ML-r²SCAN+rVV10 gives glassy Ge0.11Sb0.05Te0.26S0.58 (remark: a learned potential made the glass) a formation energy of -0.04 eV/atom.